Calculated results with some random noise added

compound & system & method & 0/-1 level relative to the VBM [eV] \\
\hline
monoclinic HfO2 & vacancy on the O sublattice with one Zr atom in place of a host Hf atom as its nearest neighbour & approximate HSE06 & 5.36 \\